Machine-learning estimates

Calculations on cubic LiBa$_{2}$Bi in Fm-3m with ML-r²SCAN yield a shear modulus G of 13.3 GPa.
Calculations on monoclinic PtZrO$_{4}$ in P2$_{1}$ (temperature: 300) with ML-r²SCAN yield an isotope-pure κ$_{ph}$ at T = 300 K, averaged over directions (BTE, r2SCAN) of 15.0 W/mK.
Calculations on F on S's site in MgS in F-43m with ML-HSE (remark: further charges may be stable) yield a (-/0) defect level above the top of the valence band of 3.87 eV.
With ML-r2SCAN+rVV10, we obtain for rhombohedral BaZnTeSe in R3m an isotope-pure κ$_{ph}$ at T = 300 K, averaged over directions (BTE, r2SCAN) of 1.85 W/mK.